Approximate values from a learned model for materials that may not exist (not first-principles results).

LaO<sub>19</sub>Zn<sub>12</sub> (P6<sub>3</sub>/mmc) | ML-r²SCAN+U | energy of formation: -1.44 eV/atom